Rough figures, taken from calculations and perturbed at random.

Approximate r2SCAN meta-GGA puts the top of the highest hop in which the guest moves for V_Al-mediated Zr_Al diffusion in aluminum arsenide (-2 charge state) at about 0.67 eV.
Entry for an Y atom occupying a Zr lattice site neighboring an Y atom occupying a Hf lattice site in ordered Hf₀.₅Zr₀.₅O₂ (Pc, #7, atomically ordered alloy): approximate HSE06 hybrid DFT binding energy (positive if they attract) (between neutral defects) = about 0.12 eV.
According to approximate HSE06 + SOC, the hole barrier from the first layer into the second for the ZnₓCd₁₋ₓSe (x = 0.625)–AlAs heterointerface (substrate: Hg₀.₃₇₅Mg₀.₆₂₅S(110)) equals -0.5 eV.
If you need the electron barrier from the first layer into the second for the AlSb–In₀.₃₁₂₅Al₀.₃₁₂₅Ga₀.₃₇₅Sb heterointerface (substrate: In₀.₃₇₅Al₀.₆₂₅Sb(001)), approximate HSE06 + SOC gives -0.45 eV.
The migration barrier (along [1 0 0]) obtained with approximate HSE06 hybrid DFT for migration of the Si interstitial in ordered ferroelectric Hf₀.₅Zr₀.₅O₂ (+4 charge state) is 1.73 eV.
Within approximate PBE0, the metastable transition level above valence band (-3/-4) for a W atom occupying a Hf lattice site neighboring a La atom occupying a Hf lattice site in ordered Hf₀.₅Zr₀.₅O₂ (Pc, #7, atomically ordered alloy) (remark: some electrons of La_Hf–W_Hf(-4) may be the host's own) comes to 5.43 eV.
The predicted conduction offset (film less substrate) for CuRhO₂ (10-14) on a CdTe (110) substrate, using approximate r²SCAN+rVV10 with HSE06 band edges, is 0.07 eV.
The approximate r2SCAN meta-GGA functional places the lowest energy found relative to the nearest pair (charge 0, 4.21 Å apart) for a Li atom occupying a Mg lattice site neighboring a Ga atom occupying a Mg lattice site in magnesium oxide at 0.16 eV.
Evaluating the transition level above valence band (0/-1) for a Ga vacancy neighboring a Mg atom occupying a Ga lattice site in gallium nitride (remark: the host may rearrange around Mg_Ga–v_Ga(0); Mg_Ga–v_Ga can rearrange into a lower defect) with approximate HSE06 hybrid DFT gives about 0.9 eV.
For interstitial H at the In₀.₂₅Ga₀.₇₅As/GaAs(001) interface (1.56×10¹⁴ cm⁻²), the energy relative to the main interface site (as an interstitial, in the interface) expected from approximate HSE06 hybrid DFT is about 0.0 eV.
The approximate r2SCAN meta-GGA number for the migration barrier (along [0 0 1]) of migration of the Br interstitial in zircon-type hafnium silicate (+1 charge state) is about 0.1 eV.
According to approximate r2SCAN meta-GGA, the upper bound on the migration barrier (within the (0 1 0) plane) for migration of the N interstitial in ordered ferroelectric Hf₀.₅Zr₀.₅O₂ (-3 charge state) equals about 1.13 eV.
Note on MgCl2 on HfS2 (remark: this method failed a lab check: barrier for holes): hole barrier from the lower sheet into the upper with approximate r²SCAN+rVV10 with HSE06 band edges is 1.91 eV.
For substitutional Be on Ge or Si sites at the Si₀.₅Ge₀.₅/Si(001) interface (0.84×10¹⁴ cm⁻²) (remark: the alloy is an ordered stand-in), the segregation energy (from the interior of Si0.5Ge0.5) expected from approximate r2SCAN meta-GGA is 0.06 eV.
If approximate HSE06 hybrid DFT is used for interstitial Li at the Si₀.₇₅Ge₀.₂₅/Si(110) interface (1.19×10¹⁴ cm⁻²) (remark: the alloy is an ordered stand-in), the resulting segregation energy (from the interior of Si0.75Ge0.25) is about -0.03 eV.
Note on a Σ5(210) grain boundary in Mo with O in hole 1 and S in hole 2 and its roomy atom taken out, in a 2-fold cell: segregation energy per defect with approximate r²SCAN (Ansatz, on a learned potential's structure, coarse mesh) is -2.11 eV.
The approximate r2SCAN meta-GGA number for the metastable transition level above valence band (-1/-2) of N on O's site next to P on Si's site in HfSiO4 (I41/amd) is 4.5 eV.
Checked the approximate r²SCAN+rVV10 unrelaxed work of separation for BiOI monolayer supported on In (001) and got about 0.42 J/m².
